Machine-learning estimates for materials that may not exist (not simulated directly)

* CrB-type PtZr, Pt vacancy hopping, path: the easiest: ML-r2SCAN on a learned potential's paths migration energy 1.81 eV
* Ba5Ra15Cu4O24 (Aea2), Ba migration by the vacancy mechanism, charge: 2, path: the easiest: ML-HSE06 on a learned potential's paths migration energy 1.56 eV
* Ba2CdSb2 (Ibam), Cd migration by the vacancy mechanism, charge: 2, path: the easiest: ML-r2SCAN+rVV10 on a learned potential's paths migration energy 1.27 eV
* BaO6V2 (No. 21), Ba vacancy hopping, ion charge: 2, path: the easiest: ML-r2SCAN on a learned potential's paths migration energy 1.68 eV
* As4HgSY4 (No. 14), Hg hopping between interstitial positions, ion charge: 2, path: the easiest: ML-HSE06 on a learned potential's paths migration energy 0.52 eV
* F6LiNaPd (No. 102), F vacancy hopping, ion charge: -1, path: the easiest: ML-HSE06 on a learned potential's paths migration energy 0.59 eV
* Au4Zn (I4/m), Au migration by the vacancy mechanism, path: the easiest: ML-r2SCAN on a learned potential's paths migration energy 0.44 eV
* Ac2MgN4Si (No. 152), N vacancy hopping, ion charge: -3, path: the easiest: ML-HSE06 on a learned potential's paths migration energy 1.48 eV